Rb2Mg2Tl9CrBr20 (R-3); ML-r2SCAN+U+rVV10; predicted bandgap energy: 1.62 eV
glassy Te21.3Ti12O66.7; ML-r2SCAN with HSE06's shift (remark: a learned potential made the glass; this method failed a lab check); predicted Tauc gap energy E_T: 3.57 eV
ZrMoO (P4/nmm), (001) surface; an ML model of the study of adsorption in HSE06 (starting from r2SCAN+rVV10's structures); hybrid-DFT (HSE06) adsorption energy for *H: 0.06 eV
orthorhombic LaOS (110) on rhombohedral Al2O3 (01-12), fit 2; ML-r2SCAN+rVV10 (remark: this method failed a lab check); interfacial work of separation: 0.96 J/m2
Y3Mg3CoCuAu (P-6, No. 174); ML-DFT-r2SCAN; bulk elastic modulus: 66 GPa
Fe (110) in contact with rhombohedral perovskite-type LaAlO3 (11−20); ML-r2SCAN+rVV10 with HSE06 band edges; n-type Schottky barrier: 1.36 eV
Zr2ZnIn3 (I41md); ML-DFT-r2SCAN; plasma energy: 3.36 eV
K2TiTe3 (C2/m, No. 12), (001) surface plane, from the bulk band edges; ML-r2SCAN+rVV10; ionization energy: 3.51 eV
InAlN2 (Pmc21), S on N's site; ML-r2SCAN with HSE06 band edges (remark: further charges may be stable); transition level ε(+/0) measured from the VBM: 2.49 eV
KNaAl2Si2 (P4/mmm, No. 123); ML-DFT-r2SCAN; heat of formation: -0.07 eV/atom
cubic NbC (100)/tetragonal Cu2HgGeS4 (110); ML-r2SCAN+rVV10 with HSE06 band edges (remark: this method failed a lab check); n-type Schottky barrier: 0.38 eV
I-42m Cu2ZnGeS4(001) on R-3c InF3(01-12), fit 2; ML-r2SCAN+rVV10 (remark: this method failed a lab check); interfacial work of separation: 0.41 J/m2
layered antiperovskite Na4OI2 (001)/orthorhombic AlO2H (100) heterostructure; ML-r2SCAN+rVV10 with HSE06 band edges; valence band discontinuity ΔE_v (positive if higher in Na4OI2): 2.66 eV
Mg3La/GaN (0001) Schottky contact; ML-r2SCAN with HSE06 band edges (remark: this method failed a lab check); n-type Schottky barrier: 0.52 eV
PtCu2Ag (Cmmm), (151) surface; ML-RPBE; RPBE-calculated sulfur adsorption energy ΔE_S*: -1.14 eV
CoAl/Si (110) Schottky contact, with interfacial Hf; ML-DFT-r2SCAN; interfacial energy: 0.46 J/m2
hexagonal PdTe (10-11)/tetragonal GeO2 (110); ML-r2SCAN+rVV10 with HSE06 band edges (remark: this method failed a lab check); n-type Schottky barrier: 0.39 eV
PrLuSe3 (Pnma, No. 62); ML-r2SCAN+rVV10; effective mass of electrons: 0.50 mₑ
HfRuZn11 (C2/m, No. 12), (10-1) surface plane; an ML model of the study of adsorption in HSE06 (starting from r2SCAN's structures); hybrid-DFT (HSE06) adsorption energy for *O: -1.03 eV
HgTe (Pnma, No. 62), (011) surface plane; ML-RPBE; energy of adsorption of CH3 (GGA-RPBE): 1.53 eV
TiAl (101) in contact with rutile-type SnO2 (101); ML-r2SCAN+rVV10 (remark: this method failed a lab check); interfacial work of separation: 4.11 J/m2
Ra7CaNi6Sb18Au7 (P4/nmm, No. 129); ML-DFT-r2SCAN; predicted bandgap energy: 0.00 eV
I41md TaAs(001) on P212121 GeF2(011); ML-r2SCAN+rVV10 with HSE06 band edges (remark: this method failed a lab check); n-type Schottky barrier: 2.54 eV
YMg3Al8 (P3m1, No. 156); ML-DFT-r2SCAN; modulus of elasticity in shear: 35.6 GPa